Read every value below as a machine-learned estimate of what the stated method would give, not as a calculation or measurement. Some random noise has been added.

Going by ML-predicted HSE06, the total binding energy (fully separated minus clustered, neutral charge states throughout) for the Zn3BiV complex in silicon should be 7.7 eV.
Using ML-predicted HSE06, we find that the interstitial trapping energy for the dopant-decorated vacancy Be2V in Ge (Fd-3m) with the Li interstitial attached (remark: all defects neutral) is 2.3 eV.
Method: ML-predicted HSE06; property: pair binding strength (energy by which the neutral pair lies below its separate neutral constituents); structure: an extra H atom between lattice sites directly beside one Li atom in an interstitial position in Si; value: 0.6 eV.
Checked the ML-predicted HSE06 neutral complex binding energy for SiGe containing the Pt_Si substitutional defect and N on the Ge sublattice as nearest neighbours and got 1.7 eV.
Property: total vacancy-dopant binding energy; system: a vacancy decorated with two P and two Te on adjacent substitutional sites in Ge (Fd-3m) (remark: all defects neutral); ML-predicted HSE06 value: about 7.3 eV.
Next is a single Sn atom replacing Ge as a nearest neighbour of a substitutional Ga atom in germanium, where ML-predicted HSE06 puts the defect-pair binding energy (all species neutral, positive for attraction) at 0.2 eV.
System: substitutional Be on the Ge site directly beside a single C atom replacing Ge in Ge (Fd-3m); functional: ML-predicted HSE06; defect-pair binding energy (all species neutral, positive for attraction): 0.2 eV.
With exchange and correlation described by ML-predicted HSE06, the defect-defect binding energy for Al occupying one Ge site immediately neighbouring H at a site normally held by Ge in SiGe (remark: all defects neutral) is about 1.0 eV.
The ML-predicted HSE06 data give the pair binding energy for H substituting for Si with the Au-on-Si substitution as its nearest neighbour in SiGe, ordered as zinc blende (the real alloy is random) (remark: all defects neutral) as 0.9 eV.
If you need the binding energy (neutral pair relative to its separate neutral parts, positive if bound) for a single Sc atom replacing Si and substitutional Li on the Ge site side by side in SiGe, ordered as zinc blende (the real alloy is random), ML-predicted HSE06 gives 3.0 eV.
Estimated defect binding energy (pair and separate parts all uncharged, positive means bound) for a single Ge atom replacing Si and the Bi_Si substitutional defect in adjacent positions in the silicon lattice (ML-predicted HSE06): 0.7 eV.
At the ML-predicted HSE06 level, the binding energy for germanium containing one P atom in place of a host Ge atom and an interstitial Pt atom as nearest neighbours (remark: all defects neutral) is about 0.70 eV.
If you need the defect-pair binding energy for the nearest-neighbour configuration of the Hf interstitial and substitutional Cd in Si (Fd-3m) (remark: all defects neutral), ML-predicted HSE06 gives about 1.7 eV.
